Estimates for ideal, clean interfaces

With estimated r2SCAN+rVV10, we obtain for Fe(110) deposited on C(0001) (graphite structure) (remark: this method failed its lab check) a work of separation of 0.62 J/m².

Calculations on a tetragonal Mo2N(101)/cubic CdF2(111) stack with estimated r2SCAN+rVV10 (remark: this method failed a lab check: work of separation) yield a work of separation of 1.77 J/m².

Calculations on a rhombohedral KNdTe2(10-14)/antifluorite K2Te(110) stack with estimated r2SCAN+rVV10 yield a work of separation of 0.36 J/m².

With estimated r2SCAN+rVV10, we obtain for a rhombohedral Ag3AsSe3(11-20)/tetragonal GeO2(100) stack a work of separation of 0.28 J/m².

Calculations on a cubic GaN(110)/α-SrTa2O6(001) stack with estimated r2SCAN+rVV10 yield a work of separation of 1.22 J/m².

With estimated r2SCAN+rVV10, we obtain for a CsCl-type TbMg(110)/rhombohedral RbNdO2(10-14) stack (remark: this method failed a lab check: work of separation) a work of separation of 0.79 J/m².

Calculations on a rhombohedral NaYS2(0001)/rhombohedral Ba2PCl(0001) stack with estimated r2SCAN+rVV10 yield a work of separation of 0.15 J/m².

Calculations on a hexagonal BN(0001)/tetragonal BaTe2(100) stack with estimated r2SCAN+rVV10 yield a work of separation of 0.27 J/m².